ML estimates for known or invented materials (not calculations):

| Crystal | Symmetry | System | Functional | Remark | Result |
|---|---|---|---|---|---|
| Au₃In in contact with H-terminated diamond(111) | - | - | ML-r2SCAN with HSE06 band edges | this method failed a lab check | electron barrier height 4.84 eV |
| interface of β-Al₁.₂₅In₀.₂₅Ga₀.₅O₃ with β-Al₀.₅In₀.₂₅Ga₁.₂₅O₃ grown on β-Al₀.₂₅Ga₁.₇₅O₃(010) | - | - | an ML model of a dielectric-dependent hybrid with spin–orbit coupling | this method failed a lab check | VBO (β-Al₁.₂₅In₀.₂₅Ga₀.₅O₃ relative to β-Al₀.₅In₀.₂₅Ga₁.₂₅O₃) -0.24 eV |
| SrZn | #62 | neutral zinc vacancy, Zn-rich regime | ML-r²SCAN | - | formation energy E_f 0.67 eV |
| AuPd2Tl | P4/mmm | - | ML-r2SCAN, quasi-harmonic to first order | - | r2SCAN-calculated average linear thermal expansivity at T = 300 K 17.2 ppm/K |
| monolayer WSSe (S side down) contacted by Tl(101̄0) | - | - | ML-r2SCAN+rVV10 with HSE06 band edges | this method failed a lab check | electron barrier height 0.24 eV |
| RuP4 | P-1 | N on P's site, in the growth that favours it most | ML-r2SCAN with HSE06 band edges | further charges may be stable | ΔHf (EF = E_VBM + Eg/2) 1.84 eV |
| GaNbO₃ | #148 | (0001)-oriented surface | ML-RPBE | - | DFT (RPBE) adsorption energy for N* 1.86 eV |
| P2/c Lu₂WO₆(001) grown on Pm3̄m SrTiO₃(100), coincidence cell 2 | - | - | ML-r2SCAN+rVV10 with HSE06 band edges | - | VBO (Lu₂WO₆ relative to SrTiO₃) -0.74 eV |
| CdZn4Se4S | Imm2 | - | ML-r²SCAN | - | εs 9.5 |
| CaV4O11 | C2/m | - | ML-r²SCAN | - | E_f -2.65 eV/atom |
| BaSr3Al8 | R3m | - | ML-r²SCAN | - | incompressibility 49.5 GPa |
| NaZnSb₄Mo₄O₄ | #162 | - | ML-HSE06 | - | predicted bandgap energy 0.00 eV |
| MgSbAsO₆ | #149 | - | ML-r²SCAN | - | εs 10.1 |
| Hf₉B₇As₂ | #24 | - | ML-PBEsol | - | room-temperature resistivity 46.1 μΩ·cm |
| NH₄PBr₃ | #173 | - | ML-r2SCAN+U+rVV10 | - | effective hole mass 2.53 m_0 |
| BaAl₄O₇ | #62 | silicon on the aluminum site, in the growth limit that most favours this defect | ML-r2SCAN with HSE06 band edges | further charges may be stable | ΔHf (EF = E_VBM + Eg/2) -1.19 eV |
| Sr₂YMn₂FeO₉ | #143 | - | ML-HSE06, on the structure from r2SCAN+U | - | electronic contribution to the relative permittivity at the HSE06 level 5.98 |
| monolayer MoSSe (Se side down) contacted by HfSiS | - | - | ML-r2SCAN+rVV10 | - | unrelaxed separation energy per unit area 0.30 J/m2 |
| crystalline Mo3TiN4 on amorphous ZrO2 | - | - | ML-r²SCAN | a learned potential made the glass; this method failed a lab check | WF_eff 3.80 eV |
| amorphous Tb1O1.29N0.14 on SiGe | - | - | ML-r2SCAN with hybrid band edges | a learned potential made the glass; this method failed a lab check; 4f levels left out | CBO (Tb₁O₁.₂₉N₀.₁₄ relative to SiGe) 1.69 eV |
| non-crystalline As₈Se₈₅Te₇ | - | - | ML-r2SCAN+rVV10 | a learned potential made the glass | Young's modulus (Y) 12.6 GPa |
| Co(VO)₂(PO₄)₂ | #14 | - | ML-r2SCAN+U | without LO-TO splitting | highest phonon wavenumber at q = 0 (without LO–TO splitting) 1167 cm-1 |
| MgGeSe₃ | #63 | (131)-oriented surface | ML-r²SCAN | - | surface energy γ 0.22 J/m2 |
| KInHgSnTe₄ | #23 | - | ML-r2SCAN+rVV10 | - | conduction-band effective mass 0.33 m_0 |